# A fitted model's guesses for possibly hypothetical materials (not calculations)

With ML-DFT-r2SCAN, we obtain for the (100) surface plane of Ca2SiS4 (No. 11) a surface energy σ of 0.36 J/m².